# Properties predicted by machine learning for possibly hypothetical materials

| Formula | Method | Remark | Formation energy [eV per atom] |
|---|---|---|---|
| amorphous Ta0.64Ti0.22Si0.14O2.32 | ML-r²SCAN+rVV10 | a learned potential made the glass | -3.06 |